Machine-learning estimates, not calculations

Pm3̄m LiTl(100) deposited on P6₃/mmc Ti₂AlC(0001)
functional: ML-estimated r2SCAN+rVV10
work per unit area to separate the interface into two free surfaces: 2.7 J/m²

Pm3̄m SrMg(100) deposited on I4̄2m Cu₂ZnSiTe₄(001)
functional: ML-estimated r2SCAN+rVV10
remark: this method failed a lab check: work of separation
work per unit area to separate the interface into two free surfaces: 1.9 J/m²

P6₃/mmc WS₂(0001) deposited on Pnnm CaCl₂(010)
functional: ML-estimated r2SCAN+rVV10
work per unit area to separate the interface into two free surfaces: 0.2 J/m²

Ir(001) on LaInO3(001) (orthorhombic perovskite structure)
functional: ML-estimated r2SCAN+rVV10
remark: this method failed a lab check: a work of adhesion's change between two substrates
reversible work per unit area to separate the interface into two free surfaces: 2.2 J/m²

Fm-3m YB12(100) on Pm-3m YbHg(110)
functional: ML-estimated r2SCAN+rVV10
work per unit area to separate the interface into two free surfaces: 3 J/m²

Fm3̄m BaF₂(111) deposited on Fm3̄m KCl(100)
functional: ML-estimated r2SCAN+rVV10
work per unit area to separate the interface into two free surfaces: 0.2 J/m²

Pnma Co₂Si(001) deposited on Immm K₂PtS₂(011)
functional: ML-estimated r2SCAN+rVV10
remark: this method failed a lab check: work of separation
work per unit area to separate the interface into two free surfaces: 0.9 J/m²

I4/m Ti₄O₅(101) deposited on P3̄m1 CaCd₂As₂(0001)
functional: ML-estimated r2SCAN+rVV10
remark: this method failed a lab check: work of separation
work per unit area to separate the interface into two free surfaces: 1.9 J/m²

P63/mmc Zr(10-11) on P63/mmc Re(10-11)
functional: ML-estimated r2SCAN+rVV10
work per unit area to separate the interface into two free surfaces: 5.1 J/m²

Fm3̄m NiSi₂(110) deposited on Cmce Ga(111)
functional: ML-estimated r2SCAN+rVV10
work per unit area to separate the interface into two free surfaces: 1.5 J/m²

P6₃/mmc VP(101̄0) deposited on Fm3̄m YP(100)
functional: ML-estimated r2SCAN+rVV10
work per unit area to separate the interface into two free surfaces: 0.9 J/m²

Pm3̄m TbMg(100) deposited on R3̄m B₆O(101̄1)
functional: ML-estimated r2SCAN+rVV10
remark: this method failed a lab check: work of separation
work per unit area to separate the interface into two free surfaces: 3.8 J/m²

Fm3̄m Ac(110) deposited on Fddd TiSi₂(010)
functional: ML-estimated r2SCAN+rVV10
work per unit area to separate the interface into two free surfaces: 2.3 J/m²

R-3m BaTiF6(10-10) on Fm-3m LuN(100)
functional: ML-estimated r2SCAN+rVV10
work per unit area to separate the interface into two free surfaces: 0.8 J/m²

Pna2₁ MgSiN₂(100) deposited on 4H SiC(101̄0)
functional: ML-estimated r2SCAN+rVV10
work per unit area to separate the interface into two free surfaces: 2.8 J/m²

Pnnm CaBr₂(010) deposited on P4/nmm BaHI(001)
functional: ML-estimated r2SCAN+rVV10
work per unit area to separate the interface into two free surfaces: 0.2 J/m²